Estimates, from a fitted model

Right, the ML-estimated fundamental band gap of PTe is 1.3 eV.
The ML-estimated thermionic work function of Pt0.92Pd0.08Ni0.96 equals 5.1 eV.
Nd0.95Y0.05PtMg exhibits an ML-estimated Debye temperature of 205 K.
Product: Cs5SiSb3
ML-estimated band gap: 1.15 electron volts
The room-temperature ML-estimated high-frequency dielectric constant of Li2CdSiS2.2Se1.8 comes to 4.7.
The ML-estimated band gap of Co0.8Zn0.2Te1.88 is 0.37 eV.
Quick answer: Cs2RbLuF6 (Fm-3m) has a room-temperature ML-estimated formation enthalpy of -3.58 eV/at..
Inset: La2.9Cr0.1SiAgS7; ML-estimated electron affinity = 3.9 eV.
The material of interest, CsBaSnO4, has an ML-estimated bandgap of 2.57 electron-volts.
# ML-estimated ionization energy of orthorhombic Bi1.9Sb0.1O3 (space group Cmc21, #36): 5.55 eV
Lab notebook, p. 12: BaZn3SiN4 (space group I41/a), ML-estimated a-axis length = 7.0 ångströms
Short answer: ML-estimated melting point of LiCd is 780 K.